# Estimates from a network trained on simulations for possibly hypothetical materials (not first-principles results)

Q: What does ML-r²SCAN+rVV10 give for Ba2RhAl in R3m?
A: The elastic modulus c11 is 41 GPa.

Q: What does ML-r²SCAN give for Ca9La3Zn12Ge8Ru4 in P1?
A: The elastic modulus c11 is 105 GPa.

Q: What does ML-r²SCAN give for Sc3Si12Ru in P-1?
A: The elastic modulus c11 is 204 GPa.

Task: estimate the ML-r²SCAN result for Nb2VCo2 intermetallic in R-3m.
Answer: elastic modulus c11 301 GPa

Q: What does ML-r²SCAN+rVV10 give for Sr10Bi3Sb3 (strontium bismuth antimonide) in P-62m?
A: The elastic modulus c11 is 67 GPa.

Task: estimate the ML-r²SCAN+rVV10 result for Sc4GeTe4 in C2/m.
Answer: elastic modulus c11 94 GPa

Q: What does ML-r²SCAN give for TaV2B2 (tantalum vanadium boride) in I4/mmm?
A: The elastic modulus c11 is 489 GPa.

Task: estimate the ML-r²SCAN+U result for perovskite NaMgF3 in Pnma.
Answer: elastic modulus c11 141 GPa